Machine-learning estimates, not calculations

{"formula": "orthorhombic Ag2BaSnS4(001) with a C15 MgCu2(100) overlayer", "xc": "ML-estimated r2SCAN+rVV10", "remark": "this method failed a lab check: work of separation", "work per unit area to separate the interface into two free surfaces [J/m2]": 1.7}
{"formula": "orthorhombic KNbO3(100) with an orthorhombic FeSe2(101) overlayer", "xc": "ML-estimated r2SCAN+rVV10", "work per unit area to separate the interface into two free surfaces [J/m2]": 0.3}
{"formula": "Fm-3m Pt(111) on I4/mcm TiSb2(110)", "xc": "ML-estimated r2SCAN+rVV10", "work per unit area to separate the interface into two free surfaces [J/m2]": 3.8}
{"formula": "Be(0001)/AlF3(11−20) (rhombohedral trifluoride type)", "xc": "ML-estimated r2SCAN+rVV10", "remark": "this method failed a lab check: a work of adhesion's change between two substrates", "reversible work per unit area to separate the interface into two free surfaces [J/m2]": 0.2}
{"formula": "CuPd(110)/Ta2B(101) (CuAl2 type)", "xc": "ML-estimated r2SCAN+rVV10", "remark": "this method has passed no lab check, and failed one on pairs that react", "reversible work per unit area to separate the interface into two free surfaces [J/m2]": 4.6}
{"formula": "hexagonal La(0001) with a cubic ZrRu(110) overlayer", "xc": "ML-estimated r2SCAN+rVV10", "work per unit area to separate the interface into two free surfaces [J/m2]": 2.8}
{"formula": "Nb(110) on TiSi(210) (FeB structure)", "xc": "ML-estimated r2SCAN+rVV10", "remark": "this method has passed no lab check, and failed one on pairs that react", "reversible work per unit area to separate the interface into two free surfaces [J/m2]": 3.7}
{"formula": "orthorhombic ZrPtGe(100) with an orthorhombic Y3Ge5(010) overlayer", "xc": "ML-estimated r2SCAN+rVV10", "work per unit area to separate the interface into two free surfaces [J/m2]": 2.6}
{"formula": "α-NdB3O6(10-1) with a cubic ZnAl2O4(100) overlayer", "xc": "ML-estimated r2SCAN+rVV10", "work per unit area to separate the interface into two free surfaces [J/m2]": 1.8}
{"formula": "tetragonal Pb2ZrTiO6(110) [perovskite (100)] with a rhombohedral Cs2O(10-14) overlayer", "xc": "ML-estimated r2SCAN+rVV10", "work per unit area to separate the interface into two free surfaces [J/m2]": 2}
{"formula": "I4/m Nb5Se4(110) on Fm-3m Fe3Al(110)", "xc": "ML-estimated r2SCAN+rVV10", "work per unit area to separate the interface into two free surfaces [J/m2]": 2.1}
{"formula": "cubic YNiBi(100) with a rock-salt MgO(100) overlayer", "xc": "ML-estimated r2SCAN+rVV10", "work per unit area to separate the interface into two free surfaces [J/m2]": 0.8}
{"formula": "P-3m1 Ti2O(10-10) on I4/mcm Fe2B(211)", "xc": "ML-estimated r2SCAN+rVV10", "work per unit area to separate the interface into two free surfaces [J/m2]": 5}
{"formula": "trigonal CaI2(0001) with an orthorhombic Li2PdO2(001) overlayer", "xc": "ML-estimated r2SCAN+rVV10", "work per unit area to separate the interface into two free surfaces [J/m2]": 0.2}
{"formula": "rhombohedral ScBO3(10-11) with a pyrite-type PtAs2(110) overlayer", "xc": "ML-estimated r2SCAN+rVV10", "work per unit area to separate the interface into two free surfaces [J/m2]": 0.4}
{"formula": "orthorhombic AlInN2(010) [wurtzite (10-10)] with a wurtzite-derived Zn2PN3(100) overlayer", "xc": "ML-estimated r2SCAN+rVV10", "work per unit area to separate the interface into two free surfaces [J/m2]": 1.6}
{"formula": "Cu3Au(111) on VB(111) (CrB structure)", "xc": "ML-estimated r2SCAN+rVV10", "remark": "this method has passed no lab check, and failed one on pairs that react", "reversible work per unit area to separate the interface into two free surfaces [J/m2]": 3.3}
{"formula": "P63/mmc V2GaC(0001) on P-3c1 Mg4Ta2O9(0001)", "xc": "ML-estimated r2SCAN+rVV10", "remark": "this method failed a lab check: work of separation", "work per unit area to separate the interface into two free surfaces [J/m2]": 2.7}
{"formula": "cubic Sc3InN(100) with a hexagonal Hf(0001) overlayer", "xc": "ML-estimated r2SCAN+rVV10", "work per unit area to separate the interface into two free surfaces [J/m2]": 2.9}
{"formula": "cubic LaN(100) with a tetragonal Cu2CdGeSe4(001) overlayer", "xc": "ML-estimated r2SCAN+rVV10", "work per unit area to separate the interface into two free surfaces [J/m2]": 0.9}
{"formula": "tetragonal AgLaOS(102) with an orthorhombic Y3Ge5(001) overlayer", "xc": "ML-estimated r2SCAN+rVV10", "remark": "this method failed a lab check: work of separation", "work per unit area to separate the interface into two free surfaces [J/m2]": 1.3}
{"formula": "cubic CdTe(110) with a rhombohedral KNdTe2(10-14) overlayer", "xc": "ML-estimated r2SCAN+rVV10", "work per unit area to separate the interface into two free surfaces [J/m2]": 0.4}
{"formula": "Fd-3m LiGa(111) on P63/mmc NiSb(10-10)", "xc": "ML-estimated r2SCAN+rVV10", "work per unit area to separate the interface into two free surfaces [J/m2]": 1.4}
{"formula": "wolframite InNbO4(010) with a C15 YRh2(110) overlayer", "xc": "ML-estimated r2SCAN+rVV10", "remark": "this method failed a lab check: work of separation", "work per unit area to separate the interface into two free surfaces [J/m2]": 2.2}
{"formula": "P6/mmm TiB2(10-12) on P63/mmc Ti2AlN(0001)", "xc": "ML-estimated r2SCAN+rVV10", "work per unit area to separate the interface into two free surfaces [J/m2]": 4.5}
{"formula": "cubic KCl(100) with a rhombohedral Ni3S2(10-11) overlayer", "xc": "ML-estimated r2SCAN+rVV10", "remark": "this method failed a lab check: work of separation", "work per unit area to separate the interface into two free surfaces [J/m2]": 0.3}
{"formula": "cubic CaS(100) with a trigonal SrZn2P2(10-11) overlayer", "xc": "ML-estimated r2SCAN+rVV10", "work per unit area to separate the interface into two free surfaces [J/m2]": 0.8}
{"formula": "trigonal TiSe2(0001) with a cubic YbHg(100) overlayer", "xc": "ML-estimated r2SCAN+rVV10", "work per unit area to separate the interface into two free surfaces [J/m2]": 2.3}
{"formula": "Be(0001)/BaO-terminated BaSnO3(001) (cubic perovskite type)", "xc": "ML-estimated r2SCAN+rVV10", "remark": "this method failed a lab check: a work of adhesion's change between two substrates", "reversible work per unit area to separate the interface into two free surfaces [J/m2]": 0.8}
{"formula": "orthorhombic MoO3(100) with a L12 NbIr3(110) overlayer", "xc": "ML-estimated r2SCAN+rVV10", "remark": "this method failed a lab check: work of separation", "work per unit area to separate the interface into two free surfaces [J/m2]": 2.2}
{"formula": "perovskite CaSnO3(100) with a cubic Na2Se(110) overlayer", "xc": "ML-estimated r2SCAN+rVV10", "work per unit area to separate the interface into two free surfaces [J/m2]": 0.7}
{"formula": "tetragonal BaSrTi2O6(110) [perovskite (100)] with a tetragonal Sr2Nb5O9(001) overlayer", "xc": "ML-estimated r2SCAN+rVV10", "remark": "this method failed a lab check: work of separation", "work per unit area to separate the interface into two free surfaces [J/m2]": 3.3}